Q: What does ML-r2SCAN+U give for BaScMnO4 [Pnma, No. 62]?
A: The electron effective mass m* is 2.25 m0.

Task: estimate the ML-r2SCAN result for Rb3Sr2PaO6 [C2/m].
Answer: electron effective mass m* 9.6 m0

Q: What does ML-r2SCAN give for Rb2NdPuO6 [Fm-3m, No. 225]?
A: The electron effective mass m* is 16.3 m0.

Task: estimate the ML-r2SCAN result for KAsF6 [Fm-3m].
Answer: electron effective mass m* 0.99 m0